## amorphous 52.9HfO2·20.1MgO·21.2WO3·5.8Al2O3
ML-r2SCAN+rVV10 results
remark: a learned potential made the glass
energy of formation: -3.2 eV per atom

## bilayer NaTl(OH)4
ML-r2SCAN+rVV10 results
remark: this method failed a lab check
work of separation W_sep: 0.52 J m⁻²

## amorphous La50Y38Si12 oxide
ML-hybrid DFT (HSE06) results
remark: a learned potential made the glass
predicted E_g including tail states: 5.0 eV

## a-Ga9Ge26Sb36Se29
ML-r2SCAN+D3 results
remark: a learned potential made the glass
ΔE_f: -0.1 eV per atom

## C12H12Cl2N2O3 (P-1), (001) surface, from the bulk band edges
ML-r2SCAN+rVV10 results
valence band maximum below the vacuum level: 5.6 eV

## indium monosulfide (P63/mmc), for T = 300 K
ML-r2SCAN+rVV10 results
lattice thermal conductivity κ_l in the absence of isotopic disorder: 12 W m-1 K-1

## iridium in molybdenum at 450 K
ML-DFT (r2SCAN) results
grain boundary segregation free energy: -1.3 eV

## PbCuS2 (Imma), (011)-oriented surface
ML-DFT (r2SCAN) results
surface formation energy: 0.3 J m⁻²